Output of a DFT surrogate for real and hypothetical materials (not first-principles results)

Task: estimate the ML-r2SCAN on a learned potential's paths result for Al migration by the interstitial mechanism in InAuAl (Pnma) (path: the easiest).
Answer: migration energy 0.6 eV

Q: What does ML-r2SCAN on a learned potential's paths give for Mg vacancy migration in cubic magnesium selenide (F4̄3m) (ion charge: 2, path: the easiest)?
A: The migration energy is 0.8 eV.

Q: What does ML-r2SCAN on a learned potential's paths give for Ni vacancy migration in rhombohedral Mg₂Ni₃In₂ intermetallic (R3m) (path: the easiest)?
A: The migration energy is 1.1 eV.

Task: estimate the ML-HSE06 on a learned potential's paths result for O migration by the vacancy mechanism in Y3InO6 (Cmc21) (charge: -2, path: the easiest).
Answer: migration energy 0.7 eV

Q: What does ML-HSE06 on a learned potential's paths give for Ca vacancy migration in orthorhombic calcium zirconium trioxide (Pnma) (ion charge: 2, path: the easiest)?
A: The migration energy is 2.8 eV.

Task: estimate the ML-HSE06 on a learned potential's paths result for Ag interstitial migration in monoclinic Ag₃SiP₇ (P2₁/m) (ion charge: 3, path: the easiest).
Answer: migration energy 0.4 eV

Task: estimate the ML-r2SCAN on a learned potential's paths result for N migration by the vacancy mechanism in Zr11Sc5N8 (P4/mmm) (path: the easiest).
Answer: migration energy 2.8 eV

Task: estimate the ML-r2SCAN on a learned potential's paths result for Zr vacancy migration in orthorhombic lanthanum zirconium oxide La₂ZrO₅ (Pmmn) (ion charge: 2, path: the easiest).
Answer: migration energy 2.4 eV

Task: estimate the ML-HSE06 on a learned potential's paths result for P vacancy migration in monoclinic P₅V₂O₁₂ (C2) (ion charge: 3, path: the easiest).
Answer: migration energy 1.5 eV

Q: What does ML-HSE06 on a learned potential's paths give for O migration by the vacancy mechanism in ZnIn2SnO6 (R3) (charge: -2, path: the easiest)?
A: The migration energy is 1.1 eV.

Task: estimate the ML-r2SCAN+rVV10 on a learned potential's paths result for Zn interstitial migration in orthorhombic Zn₃Si₄TeSe₁₀ (P2₁2₁2₁) (ion charge: 2, path: the easiest).
Answer: migration energy 0.6 eV

Task: estimate the ML-r2SCAN on a learned potential's paths result for Fe interstitial migration in tetragonal triiron aluminide (I4̄m2) (path: the easiest).
Answer: migration energy 0.2 eV